Compound  Symmetry  Functional  Cohesive energy [eV/atom]
Sr3In2Sn9  P-4m2  ML-r2SCAN  3.1
Hf6In3PdPt8Rh2  P-4m2  ML-r2SCAN  6.3
Zr8In3Ga7Pd14  P-6m2  ML-r2SCAN  4.8
Au3Y2N5  I41  ML-r2SCAN  4.6
Ir2TiSi  Fm-3m  ML-r2SCAN  6.6
MoAgSi2  P4mm  ML-r2SCAN  4.5
CaLaZr2AlSiPo10  P212121  ML-r2SCAN  3.6
IrZnGa  Imm2  ML-r2SCAN  4.1